{"formula": "triclinic SrTa2H4F16", "sg": "P-1", "xc": "ML-HSE06", "predicted VBM–CBM gap [eV]": 8.25}
{"formula": "tetragonal Y2AgSr", "sg": "P4/mmm", "xc": "ML-HSE06", "predicted VBM–CBM gap [eV]": 0.00}
{"formula": "trigonal MgScHfN3", "sg": "P3112", "xc": "ML-HSE06", "predicted VBM–CBM gap [eV]": 1.64}
{"formula": "triclinic Sr3Hf2Ti4Ge2O19", "sg": "P-1", "xc": "ML-HSE06", "predicted VBM–CBM gap [eV]": 4.59}
{"formula": "YNiCuSn", "sg": "F-43m", "xc": "ML-HSE06", "predicted VBM–CBM gap [eV]": 0.00}
{"formula": "triclinic Ca3MgCdO5", "sg": "P1", "xc": "ML-HSE06", "predicted VBM–CBM gap [eV]": 4.34}
{"formula": "monoclinic CsInMnO4BrCl", "sg": "C2/m", "xc": "ML-HSE06", "predicted VBM–CBM gap [eV]": 2.53}
{"formula": "Sr2HfCoTe6Se8", "sg": "P21/c", "xc": "ML-HSE06", "predicted VBM–CBM gap [eV]": 0.78}
{"formula": "TiNH", "sg": "F-43m", "xc": "ML-HSE06", "predicted VBM–CBM gap [eV]": 1.59}
{"formula": "triclinic C13H13NO3S", "sg": "P-1", "xc": "ML-HSE06", "predicted VBM–CBM gap [eV]": 3.96}
{"formula": "monoclinic Ge5P6", "sg": "C2/m", "xc": "ML-HSE06", "predicted VBM–CBM gap [eV]": 1.21}
{"formula": "monoclinic Ac4Be3O9", "sg": "P21", "xc": "ML-HSE06", "predicted VBM–CBM gap [eV]": 5.37}
{"formula": "triclinic C28H40B2N8Ni", "sg": "P-1", "xc": "ML-HSE06", "predicted VBM–CBM gap [eV]": 3.89}
{"formula": "rhombohedral ZnInAsSe", "sg": "R3m", "xc": "ML-evGW0", "predicted VBM–CBM gap [eV]": 1.20}
{"formula": "monoclinic MgSn2Se4", "sg": "C2/m", "xc": "ML-HSE06", "predicted VBM–CBM gap [eV]": 0.47}
{"formula": "triclinic Li2TlInS4", "sg": "P-1", "xc": "ML-HSE06+D3", "predicted VBM–CBM gap [eV]": 2.50}
{"formula": "monoclinic Bi2B8O15", "sg": "P21", "xc": "ML-HSE06", "predicted VBM–CBM gap [eV]": 5.78}
{"formula": "orthorhombic Bi3InSe6", "sg": "Cmc21", "xc": "ML-DD-r2SCANH with spin-orbit coupling", "predicted VBM–CBM gap [eV]": 1.08}
{"formula": "monoclinic Zn10H12Cl2CuO6", "sg": "C2/c", "xc": "ML-HSE06", "predicted VBM–CBM gap [eV]": 2.60}
{"formula": "triclinic In2Br2I", "sg": "P-1", "xc": "ML-HSE06", "predicted VBM–CBM gap [eV]": 2.26}
{"formula": "monoclinic Pb5Bi2S8", "sg": "C2/m", "xc": "ML-HSE06", "predicted VBM–CBM gap [eV]": 1.09}
{"formula": "rhombohedral Si5As6O25", "sg": "R3", "xc": "ML-HSE06", "predicted VBM–CBM gap [eV]": 5.60}
{"formula": "trigonal BaB2O3F2", "sg": "P31m", "xc": "ML-HSE06", "predicted VBM–CBM gap [eV]": 8.86}
{"formula": "La3ScS6", "sg": "P21/m", "xc": "ML-GW (G₀W₀@r2SCAN)", "predicted VBM–CBM gap [eV]": 2.20}
{"formula": "monoclinic Ta2PtSe2S4", "sg": "C2/m", "xc": "ML-HSE06", "predicted VBM–CBM gap [eV]": 0.00}
{"formula": "monoclinic NaYW2O8", "sg": "P2/c", "xc": "ML-DD-r2SCANH with spin-orbit coupling", "predicted VBM–CBM gap [eV]": 6.30}
{"formula": "Cs2CeH6", "sg": "P42/mnm", "xc": "ML-HSE06", "predicted VBM–CBM gap [eV]": 2.65}
{"formula": "cubic Al6Ge", "sg": "Fm-3m", "xc": "ML-HSE06", "predicted VBM–CBM gap [eV]": 0.00}
{"formula": "orthorhombic SnGa2Te2Se2", "sg": "Cccm", "xc": "ML-HSE06", "predicted VBM–CBM gap [eV]": 1.48}
{"formula": "trigonal Zn4B6O13", "sg": "P3", "xc": "ML-HSE06", "predicted VBM–CBM gap [eV]": 5.82}
{"formula": "tetragonal Mg26Mn9SnTe36", "sg": "P-4m2", "xc": "ML-HSEsol", "predicted VBM–CBM gap [eV]": 1.36}
{"formula": "BAgF3", "sg": "I4/mcm", "xc": "ML-HSE06", "predicted VBM–CBM gap [eV]": 3.63}